Surrogate-model predictions

| Compound | Theory | Remark | Work of separation [J/m^2] |
|---|---|---|---|
| ZrRu(100) [Pm-3m] on top of LaAlO3(01-12) [R-3c] | ML-r²SCAN+rVV10 | this method failed a lab check: work of separation | 1.6 |
| Fm-3m Li2O(111) on Aem2 Bi2TeO5(100) | ML-r²SCAN+rVV10 | - | 0.4 |
| PrH2(110) [Fm-3m] on top of PaAs(100) [Fm-3m] | ML-r²SCAN+rVV10 | - | 1.5 |
| MoC(10-10) [P-6m2] on top of Pd7Se2(001) [P21/c] | ML-r²SCAN+rVV10 | - | 3.2 |
| Pnma Cr3C2(001) on Fm-3m HoN(100) | ML-r²SCAN+rVV10 | this method failed a lab check: work of separation | 2.7 |
| Pt2Ge3(100) [Pnma] on top of TiTe2(0001) [P-3m1] | ML-r²SCAN+rVV10 | - | 1.1 |
| Ti3B4(001) [Immm] on top of RuO2(110) [P42/mnm] | ML-r²SCAN+rVV10 | - | 5.8 |
| CaF2(110) [Fm-3m] on top of AgI(100) [F-43m] | ML-r²SCAN+rVV10 | - | 0.3 |
| Ti5Si4(001) [P41212] on top of CdBr2(0001) [P63mc] [4H polytype] | ML-r²SCAN+rVV10 | this method failed a lab check: work of separation | 0.6 |
| Al(111) bonded to Sn-terminated orthorhombic perovskite-structured CaSnO3(010) | ML-r²SCAN+rVV10 | this method failed a lab check: a work of adhesion's change between two substrates | 2.4 |
| Pt(001) on NbO(110) (niobium monoxide structure) | ML-r²SCAN+rVV10 | this method has passed no lab check, and failed one on pairs that react | 3.9 |
| InN(10-10) [P63mc] on top of Ca3WO6(001) [P21/c] | ML-r²SCAN+rVV10 | - | 1.4 |
| P4/mmm FePt(100) on P-3m1 NiTe2(0001) | ML-r²SCAN+rVV10 | - | 2 |
| I4/mmm In(110) on I4/mcm Zr2Si(001) | ML-r²SCAN+rVV10 | - | 2.6 |
| HfSe3(10-1) [P21/m] on top of Sb2TeSe2(0001) [R3m] | ML-r²SCAN+rVV10 | - | 0.3 |
| P4/mmm CuAu(110) on C2/m CuAl(10-1) | ML-r²SCAN+rVV10 | - | 2.9 |
| SrZnF4(001) [I41/a] on top of Ge(110) [Fd-3m] | ML-r²SCAN+rVV10 | - | 0.4 |
| P4/mmm FePt(100) on I41/amd MoB(001) | ML-r²SCAN+rVV10 | - | 4.7 |
| Mo5Si3(101) [I4/mcm] on top of BiTaO4(010) [Pnna] | ML-r²SCAN+rVV10 | this method failed a lab check: work of separation | 1.8 |
| Ru(0001) bonded to C40-structured VSi2(11−21) | ML-r²SCAN+rVV10 | this method has passed no lab check, and failed one on pairs that react | 4.8 |
| BaMoO3(100) [Pm-3m] on top of V2AlC(0001) [P63/mmc] | ML-r²SCAN+rVV10 | - | 3.9 |
| Fm-3m Al(111) on P-3m1 Ni2In3(10-10) | ML-r²SCAN+rVV10 | - | 2.4 |
| TiAl3(112) [I4/mmm] on top of ScB2(0001) [P6/mmm] | ML-r²SCAN+rVV10 | - | 4.8 |
| Pnma MoO3(100) on Cmc21 Ca3Ti2O7(100) | ML-r²SCAN+rVV10 | - | 0.6 |